{"formula": "ScLu2LaO6", "sg": "Pnma", "xc": "ML-DFT-r2SCAN", "incompressibility [GPa]": 164}
{"formula": "Ir3CoTa2", "sg": "I41md", "xc": "ML-DFT-r2SCAN", "incompressibility [GPa]": 292}
{"formula": "Ti2MgO4", "sg": "I41/a", "xc": "ML-r2SCAN+U", "incompressibility [GPa]": 168}
{"formula": "Pt2Fe3In2", "sg": "Fmmm", "xc": "ML-DFT-r2SCAN", "incompressibility [GPa]": 142}
{"formula": "Ga4ZnNi3La2", "sg": "P-4m2", "xc": "ML-DFT-r2SCAN", "incompressibility [GPa]": 101}
{"formula": "Rb2KSr2W2O12As", "sg": "P-1", "xc": "ML-DFT-r2SCAN", "incompressibility [GPa]": 34.9}
{"formula": "AuRu12Y4", "sg": "Im-3m", "xc": "ML-DFT-r2SCAN", "incompressibility [GPa]": 190}
{"formula": "In3CdAsS4", "sg": "P1", "xc": "ML-r2SCAN+rVV10", "incompressibility [GPa]": 36.8}
{"formula": "W2TiC3", "sg": "R-3m", "xc": "ML-DFT-r2SCAN", "incompressibility [GPa]": 354}
{"formula": "Zn10Ni5Ir3Rh6", "sg": "P-31m", "xc": "ML-DFT-PBEsol", "incompressibility [GPa]": 209}
{"formula": "Ga4In2Cd6Se15", "sg": "P21", "xc": "ML-r2SCAN+rVV10", "incompressibility [GPa]": 38.2}
{"formula": "Hf8Ca", "sg": "I4/mmm", "xc": "ML-DFT-r2SCAN", "incompressibility [GPa]": 83}
{"formula": "V2LiO4", "sg": "C2/m", "xc": "ML-r2SCAN+U", "incompressibility [GPa]": 118}
{"formula": "Au2RhIn3Nb15K", "sg": "P6/mmm", "xc": "ML-DFT-r2SCAN", "incompressibility [GPa]": 97}
{"formula": "Ga3AgLa3Ge2", "sg": "P-62m", "xc": "ML-DFT-r2SCAN", "incompressibility [GPa]": 67}
{"formula": "Zn4MgAg2", "sg": "C2/m", "xc": "ML-DFT-r2SCAN", "incompressibility [GPa]": 84}
{"formula": "AlZnPt6Ba2", "sg": "R-3m", "xc": "ML-DFT-r2SCAN", "incompressibility [GPa]": 109}
{"formula": "Au5Pd", "sg": "P4/mmm", "xc": "ML-DFT-r2SCAN", "incompressibility [GPa]": 160}
{"formula": "Ca2BaCl6", "sg": "P-31m", "xc": "ML-DFT-r2SCAN", "incompressibility [GPa]": 27.6}
{"formula": "Al2MgHf", "sg": "Cmcm", "xc": "ML-DFT-r2SCAN", "incompressibility [GPa]": 88}
{"formula": "Al5Na2SiAsO13", "sg": "P212121", "xc": "ML-DFT-r2SCAN", "incompressibility [GPa]": 141}
{"formula": "Al17FeTi36", "sg": "P4/mmm", "xc": "ML-DFT-r2SCAN", "incompressibility [GPa]": 117}
{"formula": "Y5Pd6Ga6", "sg": "Im-3m", "xc": "ML-DFT-r2SCAN", "incompressibility [GPa]": 105}
{"formula": "Sr3Pr2Mg11Si5Ag3", "sg": "P-42m", "xc": "ML-DFT-r2SCAN", "incompressibility [GPa]": 53}